Surrogate-model predictions

[ML-estimated r2SCAN+rVV10] Sc(0001) on NbC(110) (rock salt structure) (remark: this method has passed no lab check, and failed one on pairs that react): work of separation = 4.69 J/m²
[ML-estimated r2SCAN+rVV10] tetragonal TiAl3(001)/bcc W(111) interface: work of separation = 4.35 J/m²
[ML-estimated r2SCAN+rVV10] tetragonal Cr5B3(112)/bcc Li(110) interface: work of separation = 2.69 J/m²
[ML-estimated r2SCAN+rVV10] zircon-type YVO4(100)/monoclinic PrCuS2(001) interface: work of separation = 0.79 J/m²
[ML-estimated r2SCAN+rVV10] Y(0001) on MoSi2(101) (molybdenum disilicide structure) (remark: this method has passed no lab check, and failed one on pairs that react): work of separation = 3.42 J/m²
[ML-estimated r2SCAN+rVV10] tetragonal Ta2Si(112)/hexagonal Re(0001) interface: work of separation = 4.83 J/m²
[ML-estimated r2SCAN+rVV10] I4/mcm Ba3TiS5(001) on Fd-3m CoAl2O4(110): work of separation = 1.4 J/m²
[ML-estimated r2SCAN+rVV10] antiperovskite Ti3AlN(110)/cubic TiN(100) interface: work of separation = 3.63 J/m²
[ML-estimated r2SCAN+rVV10] tetragonal PrSF(001)/zinc-blende ZnTe(110) interface: work of separation = 0.26 J/m²
[ML-estimated r2SCAN+rVV10] rhombohedral LaCuO3(01-12)/cubic NaCl(100) interface (remark: this method failed a lab check: work of separation): work of separation = 0.97 J/m²
[ML-estimated r2SCAN+rVV10] bcc Ta(100)/antiperovskite Ti3AlN(110) interface: work of separation = 4.56 J/m²
[ML-estimated r2SCAN+rVV10] Re(0001) on LaOBr(001) (matlockite structure) (remark: this method failed a lab check: a work of adhesion's change between two substrates): work of separation = 0.52 J/m²
[ML-estimated r2SCAN+rVV10] hexagonal Dy(10-10)/tetragonal Hf2Ge(112) interface: work of separation = 2.78 J/m²
[ML-estimated r2SCAN+rVV10] cubic YP(100)/trigonal Ag2F(10-10) interface: work of separation = 1.79 J/m²
[ML-estimated r2SCAN+rVV10] rhombohedral Ti2O3(01-12)/hexagonal WN(0001) interface: work of separation = 3.97 J/m²
[ML-estimated r2SCAN+rVV10] Fm-3m Ag(100) on P63/mmc Ti(10-10): work of separation = 3.01 J/m²
[ML-estimated r2SCAN+rVV10] P4/nmm BaHCl(001) on R-3m Ca2AsI(10-14): work of separation = 0.77 J/m²
[ML-estimated r2SCAN+rVV10] Im-3m Na(100) on I-42d ZnSnAs2(110) (remark: this method failed a lab check: work of separation): work of separation = 1.21 J/m²
[ML-estimated r2SCAN+rVV10] cubic TiN(100)/zircon-type ZrSiO4(110) interface (remark: this method failed a lab check: work of separation): work of separation = 1.09 J/m²
[ML-estimated r2SCAN+rVV10] R-3m RbDyO2(10-14) on R-3m RbTmO2(10-14): work of separation = 1.5 J/m²
[ML-estimated r2SCAN+rVV10] orthorhombic Nb3B4(101)/fcc Au(100) interface: work of separation = 3.33 J/m²
[ML-estimated r2SCAN+rVV10] hexagonal ScB2(0001)/monoclinic SrGa4O7(100) interface (remark: this method failed a lab check: work of separation): work of separation = 3.8 J/m²
[ML-estimated r2SCAN+rVV10] CoAl(110) deposited on Ni2Si(210) (remark: this method has passed no lab check, and failed one on pairs that react): work of separation = 3.87 J/m²
[ML-estimated r2SCAN+rVV10] hexagonal NdGa2(10-11)/monoclinic Pd7Se2(10-1) interface: work of separation = 2.98 J/m²